Approximate values from a learned model for real and hypothetical materials (not simulated directly).

crystal & symmetry & system & theory & remark & result \\
\hline
SiTcO4 & P2/c & (120) surface & ML-r²SCAN & - & surface energy 1.55 J/m2 \\
LuMg8Pt6 & R-3 & - & ML-r²SCAN & - & estimated band gap 0.00 eV \\
F$_3$Li & R-3m, no. 166 & - & ML-r2SCAN and HSE06 & - & static dielectric constant 9.5 \\
junction between Al$_{0.9375}$Ga$_{0.0625}$N and Mg$_{0.125}$Zn$_{0.875}$O grown on Al$_{0.1875}$Ga$_{0.8125}$N(0001) & - & - & ML-HSE06 + spin-orbit coupling & this method failed a lab check & electron barrier from the first layer into the second -1.44 eV \\
CrP & Pnma, no. 62 & paired Cr-on-P and P-on-Cr antisites, charge: 0 & ML-r²SCAN & - & energy to exchange two nearby atoms 4.58 eV \\
W in Pd at 800 K & - & - & ML-r²SCAN & - & free energy of segregation to grain boundaries -0.15 eV \\
AgF$_6$Tl$_3$ & C2/m, no. 12 & fluorine self-interstitial & ML-HSE06 & further charges may be stable & transition level above valence band (+1/0) 0.55 eV \\
Mg$_2$Si & P-3m1, no. 164 & paired Mg-on-Si and Si-on-Mg antisites, charge: 0 & ML-r²SCAN & - & energy to exchange two nearby atoms 2.71 eV \\
ZrOs$_2$/diamond(001) Schottky contact & - & - & ML-r2SCAN with HSE06 band edges & this method failed a lab check & electron barrier 3.89 eV \\
GeLi$_2$MgSe$_4$ & Pmn2$_1$, no. 31 & gallium atom occupying a germanium lattice site & ML-r2SCAN with HSE06 band edges & further charges may be stable & transition level above valence band (0/-1) 0.81 eV \\
TiRh6Zn5 & Cmmm & - & ML-r²SCAN & - & formation energy -0.61 eV/atom \\
film of AgMg(110) on ReB$_2$(11−20) & - & - & ML-r2SCAN+rVV10 & this method failed a lab check & work of separation 3.07 J/m² \\
CCl$_2$O$_2$Ta$_2$ & P-3m1, no. 164 & - & ML-r²SCAN & - & electron effective mass 0.85 m_e \\
ML ZrS$_3$ on a Sc(10-10) electrode & - & - & ML-r2SCAN+rVV10 & - & unrelaxed work of separation 6.51 J/m² \\
Ge$_2$HfO$_6$ & C2/c, no. 15 & - & ML-r2SCAN+rVV10 & - & bulk modulus 89 GPa \\
film of Fe(110) on NaCl(001) & - & - & ML-r2SCAN+rVV10 & this method failed a lab check & work of separation 0.47 J/m² \\
amorphous Sb45Te50Se5 & - & - & ML-r2SCAN+rVV10 & a learned potential made the glass & Young's modulus 21.0 GPa \\
F in Ta at 900 K & - & - & ML-r²SCAN & - & free energy of segregation to grain boundaries -1.36 eV \\
O$_9$Sn$_8$Te$_3$ & P-1, no. 2 & interstitial nickel atom & an ML model of the study of a defect (r2SCAN+rVV10, against HSE06's band edges) & further charges may be stable & defect's formation energy in mid-gap, under the growth that favours it 1.43 eV \\
HfN$_3$Ti$_2$ & P-3m1, no. 164 & - & ML-r2SCAN, quasi-harmonic to first order & - & mean linear thermal expansion at 300 K by r2SCAN 7.4 10⁻⁶/K \\
Fe(110) on YVO4(110) (zircon structure) & - & - & ML-r2SCAN+rVV10 & this method failed a lab check & work of separation 1.43 J/m² \\
CH$_3$OSiCl & P2$_1$/c, no. 14 & - & ML-r2SCAN+rVV10 & - & hole mass 6.0 m_e \\
NbIr/AlGaN$_2$(10-10) Schottky contact & - & - & ML-r2SCAN with HSE06 band edges & this method failed a lab check & electron barrier 1.79 eV \\
Ir$_{12}$La$_{24}$Ni$_3$Pd & P6/mmm, no. 191 & - & ML-r²SCAN & - & bulk modulus 54 GPa \\
Al$_3$RhSr$_2$ & P2/m, no. 10 & - & ML-r²SCAN & - & bulk modulus 51.8 GPa \\
HfSn/Si(111) Schottky contact, with segregated H & - & - & ML-r2SCAN with HSE06 band edges & this method failed a lab check & electron barrier 0.29 eV \\
Sc$_5$Si$_3$/Si(001) Schottky contact, with segregated C & - & - & ML-r2SCAN with HSE06 band edges & this method failed a lab check & electron barrier 0.18 eV \\
a-Ga$_{36}$Ge$_{36}$Te$_{28}$ & - & - & ML-r2SCAN+rVV10 & a learned potential made the glass & formation energy -0.05 eV/atom \\
Li$_6$MoO$_{19}$Se$_4$Sr$_2$ & P-1, no. 2 & - & ML-r²SCAN & - & mean lattice thermal conductivity with one isotope of each element at 300 K by the Boltzmann equation in r2SCAN 1.37 W/(m K) \\
CaSe$_4$Tb$_2$ & I-42d, no. 122 & - & ML-r2SCAN and r2SCAN+rVV10 & - & static dielectric constant 20.5 \\
monolayer WSi2N4 on NbN(100) & - & - & ML-r2SCAN+rVV10 & - & unrelaxed work of separation 0.57 J/m² \\
MgO$_3$Sn (10-1) & C2/m, no. 12 & - & ML-r²SCAN & - & surface energy 1.03 J/m2 \\